Neither calculated nor measured, every value below is a machine-learned model's estimate of what the named method would find. Some random noise has been added.

For the As-on-Ga substitution with an extra Nb atom between lattice sites as its nearest neighbour in GaP, ML-predicted HSE06 gives the pair binding energy (energy of the isolated neutral defects minus that of the neutral pair) as 1.9 eV.
The entry for an interstitial Zn atom in the first coordination shell of the Cl_O substitutional defect in cuprite Cu2O records the ML-predicted HSE06 binding energy (drop in energy from two distant neutral defects to one neutral pair) as 1.01 eV.
Property: neutral-state binding energy; system: B at a site normally held by Hf and interstitial S side by side in monoclinic HfO2; ML-predicted HSE06 value: 3.4 eV.
The ML-predicted HSE06 value of the defect binding energy (pair and separate parts all uncharged, positive means bound) for a single Bi atom replacing Se in the first coordination shell of N substituting for Se in monolayer MoSe2 is 0.98 eV.
Turning to interstitial Sc adjacent to one vanadium atom in an interstitial position in rhombohedral LaAlO3, the ML-predicted HSE06 binding energy (energy released when two neutral defects form a neutral pair) amounts to 1.48 eV.
As for the first-neighbour pair formed by interstitial Pt and the Se_O substitutional defect in β-Ga2O3, the pair dissociation energy (energy needed to split the neutral pair into isolated neutral defects) with ML-predicted HSE06 comes out at -0.6 eV.
According to ML-predicted HSE06, the association energy (energy released on pairing, with all species neutral) for Mn at an interstitial site and an extra Co atom between lattice sites in adjacent positions in the hafnon, HfSiO4 lattice equals 0.7 eV.
Modelling one Li atom in place of a host Mo atom adjacent to the S interstitial in bulk 2H-MoS2 with ML-predicted HSE06, one finds that the binding energy (neutral pair relative to its separate neutral parts, positive if bound) is 1.2 eV.
Question: For a single Au interstitial paired with the Ga vacancy at nearest-neighbour distance in GaP, what is the pair binding energy (energy of the isolated neutral defects minus that of the neutral pair) in ML-predicted HSE06? Answer: about 3.9 eV.
ML-predicted HSE06 puts the complex binding energy (sum of the two neutral formation energies minus that of the neutral pair) for a complex of As on the O sublattice and a single Pd interstitial at nearest-neighbour separation in Hf0.5Zr0.5O2 in hafnia's polar orthorhombic form, with Hf and Zr in alternate (001) planes at 3.61 eV.
With exchange and correlation described by ML-predicted HSE06, the pair binding strength (energy by which the neutral pair lies below its separate neutral constituents) for a defect pair in monolayer WS2 with the B_W substitutional defect next to a single Fe adatom is 4.6 eV.
Property: neutral-pair binding energy (positive when the pair is more stable than its separate neutral parts); system: monolayer WS2 containing a single Ti adatom and Si substituting for W as nearest neighbours; ML-predicted HSE06 value: 3.8 eV.
The short answer is that the ML-predicted HSE06 binding energy (cost of moving the two defects far apart, all species neutral) for a pair of adjacent defects in rutile TiO2 comprising Ge substituting for Ti and As on the O sublattice is about -0.3 eV.
Result for S on the O sublattice directly beside vanadium substituting for La in rhombohedral LaAlO3, ML-predicted HSE06 level, binding energy (cost of moving the two defects far apart, all species neutral): 0.92 eV.
For the neutral binding energy (referenced to the two isolated neutral defects, positive if pairing is favoured) for the Br_O substitutional defect directly beside the N-on-O substitution in Cu2O, the ML-predicted HSE06 value is 1.73 eV.
Based on ML-predicted HSE06, the defect-pair binding energy for As substituting for S as a nearest neighbour of Be substituting for Mo in MoS2 (P63/mmc) (remark: all defects neutral) is estimated at 0.6 eV.
